# Surrogate-model predictions for known or invented materials (not first-principles results)

Ca₂Ir₂ZnIn₃ [Cm] by ML-r²SCAN → imaginary part of the interband dielectric function at 1.5 eV 20.3
Ca₂PtZn₂ [C2/m] by ML-r²SCAN → imaginary part of the interband dielectric function at 1.5 eV 16.9
HfSc5Ti2Mn5In [P2/m] by ML-r²SCAN → imaginary part of the interband dielectric function at 1.5 eV 23.6
Pt₅AgAs [P4/mmm] by ML-r²SCAN → imaginary part of the interband dielectric function at 1.5 eV 29.3
SrHf₄S₈ [C2/m] by ML-r²SCAN → imaginary part of the interband dielectric function at 1.5 eV 0.133
CaPd₄Ag₈ [I4/mmm] by ML-r²SCAN → imaginary part of the interband dielectric function at 1.5 eV 12.2
Ca₂Mg₆Zn [C2/m] by ML-r²SCAN → imaginary part of the interband dielectric function at 1.5 eV 19.4
SrTaCu₂As₃ [R3m] by ML-r²SCAN → imaginary part of the interband dielectric function at 1.5 eV 12.3
Sc₅YO₅ [C2/m] by ML-r²SCAN → imaginary part of the interband dielectric function at 1.5 eV 13.4
NpRh₂Ge₂ [I4/mmm] by ML-r²SCAN → imaginary part of the interband dielectric function at 1.5 eV 21.4
Ta₂W₂As [P4/nmm] by ML-r²SCAN → imaginary part of the interband dielectric function at 1.5 eV 29.7
Y₂Pd₅Cu [Pbam] by ML-r²SCAN → imaginary part of the interband dielectric function at 1.5 eV 11.8